Estimates for ideal, clean interfaces

[ML-r2SCAN+rVV10] P-3m1 ZrS2(0001) on F-43m BP(111)B: work per unit area to separate the interface into two free surfaces = 0.48 J/m²
[ML-r2SCAN+rVV10] Tl(0001) on SiO2(100) (rutile structure) (remark: this method failed a lab check: a work of adhesion's change between two substrates): reversible work per unit area to separate the interface into two free surfaces = 0.45 J/m²
[ML-r2SCAN+rVV10] Mo5Ge3 (110)/Nb (110) interface: work per unit area to separate the interface into two free surfaces = 4.22 J/m²
[ML-r2SCAN+rVV10] Ta2C (01-11)/CrSb (10-10) interface: work per unit area to separate the interface into two free surfaces = 2.84 J/m²
[ML-r2SCAN+rVV10] CuAu3 (110)/Nb3Se4 (10-10) interface: work per unit area to separate the interface into two free surfaces = 1.53 J/m²
[ML-r2SCAN+rVV10] Sb2Te2Se (0001)/Rb2SnCl6 (111) interface: work per unit area to separate the interface into two free surfaces = 0.24 J/m²
[ML-r2SCAN+rVV10] Im-3m Na(110) on P-31m CaSb2O6(11-20) (remark: this method failed a lab check: work of separation): work per unit area to separate the interface into two free surfaces = 2.06 J/m²
[ML-r2SCAN+rVV10] I4/mcm W2B(101) on Pnma YCrO3(001) (remark: this method failed a lab check: work of separation): work per unit area to separate the interface into two free surfaces = 2.95 J/m²
[ML-r2SCAN+rVV10] P-3m1 Li2CeN2(0001) on P42/nmc ZrO2(101): work per unit area to separate the interface into two free surfaces = 1.29 J/m²
[ML-r2SCAN+rVV10] Cmc21 Bi2GeO5(100) on I41/a CaZnF4(001): work per unit area to separate the interface into two free surfaces = 1.67 J/m²
[ML-r2SCAN+rVV10] Ti5Te4 (110)/hexagonal Co (10-11) interface: work per unit area to separate the interface into two free surfaces = 2.08 J/m²
[ML-r2SCAN+rVV10] Ir (110)/tetragonal YSi2 (001) interface: work per unit area to separate the interface into two free surfaces = 5.23 J/m²
[ML-r2SCAN+rVV10] ScPt3 (110)/Ga2AsP (001) [zincblende (100)] interface (remark: this method failed a lab check: work of separation): work per unit area to separate the interface into two free surfaces = 2.73 J/m²
[ML-r2SCAN+rVV10] Bi2Ir2O7 (110)/BaF2 (110) interface (remark: this method failed a lab check: work of separation): work per unit area to separate the interface into two free surfaces = 0.78 J/m²
[ML-r2SCAN+rVV10] Cs (100)/AgGaSe2 (101) interface (remark: this method failed a lab check: work of separation): work per unit area to separate the interface into two free surfaces = 1.12 J/m²
[ML-r2SCAN+rVV10] YScO3 (110)/Li2O (111) interface: work per unit area to separate the interface into two free surfaces = 0.85 J/m²
[ML-r2SCAN+rVV10] W5Si3 (101)/Nb3B4 (001) interface: work per unit area to separate the interface into two free surfaces = 4.49 J/m²
[ML-r2SCAN+rVV10] GeAsSe (001)/LaBO3 (101) interface: work per unit area to separate the interface into two free surfaces = 0.36 J/m²
[ML-r2SCAN+rVV10] Re (0001)/LiAlO2 (100) interface (remark: this method failed a lab check: a work of adhesion's change between two substrates): reversible work per unit area to separate the interface into two free surfaces = 0.68 J/m²
[ML-r2SCAN+rVV10] Tl (0001)/Ta2O5 (111) interface (remark: this method failed a lab check: a work of adhesion's change between two substrates): reversible work per unit area to separate the interface into two free surfaces = 0.48 J/m²
[ML-r2SCAN+rVV10] PaAs2 (001)/NiGe (001) interface: work per unit area to separate the interface into two free surfaces = 1.35 J/m²
[ML-r2SCAN+rVV10] hexagonal C (0001)/Nb4O5 (201) interface: work per unit area to separate the interface into two free surfaces = 0.37 J/m²
[ML-r2SCAN+rVV10] Ag (111)/SrO (110) interface (remark: this method failed a lab check: a work of adhesion's change between two substrates): reversible work per unit area to separate the interface into two free surfaces = 1.02 J/m²
[ML-r2SCAN+rVV10] PtTe (0001)/Mg3Sb2 (0001) interface (remark: this method failed a lab check: work of separation): work per unit area to separate the interface into two free surfaces = 0.69 J/m²